compound & space group & method & remark & result \\
\hline
RuOCl$_2$ bilayer & - & ML-r2SCAN+rVV10 & this method failed a lab check & work of separation 0.270 J/m² \\
amorphous Ga2O3 on InSb & - & ML-r2SCAN with hybrid band edges & a learned potential made the glass; this method failed a lab check & conduction band offset (CBO, Ga$_2$O$_3$ relative to InSb) 1.04 eV \\
Rb2HAsO4·6H2O & Cc & ML-DFT-HSE06 & - & predicted band gap 6.32 eV \\
SiGe covered by amorphous NLuO$_3$ & - & ML-r2SCAN with hybrid band edges & a learned potential made the glass; this method failed a lab check & conduction band offset (CBO, NLuO$_3$ relative to SiGe) 1.58 eV \\